ML estimates (not simulated directly)

ML-r²SCAN with HSE06 band edges predicts that Au on Sn's site in Ag2BeSnS4 (space group I-4) (remark: further charges may be stable) has a transition level above valence band (0/-1) of 0.98 eV. ML-r²SCAN+rVV10 with HSE06 band edges predicts that Bi(0001)/LaAlO3(10−14) has an electron barrier of 1.85 eV. ML-r²SCAN+rVV10 with HSE06 band edges gives K2PtS2(011) on a SrIn2P2(0001) substrate a valence offset (film less substrate) of -1.29 eV. an ML model of a dielectric-dependent hybrid with spin–orbit coupling gives β-Ga2O3/β-Al1.5In0.5O3 on β-Al0.5In0.25Ga1.25O3(−201) (remark: this method failed a lab check) an electron barrier from the first layer into the second of 1.04 eV. ML-r²SCAN+rVV10 gives Na2CuCl3 (space group Pnma) a formation energy of -1.60 eV/atom. ML-DFT-r2SCAN predicts that ordered Na1.5Li0.5SnTe1.5Se1.5 (space group P-42m) has a hole mass of 1.00 m_e. ML-DFT-r2SCAN predicts that CaB2C8 (space group C2/c) (temperature: 300) has a mean lattice thermal conductivity with one isotope of each element at 300 K by the Boltzmann equation in r2SCAN of 64 W/(m K). ML-DFT-PBEsol gives Ti3WAl2C2 (space group P3m1) a shear modulus of 130 GPa.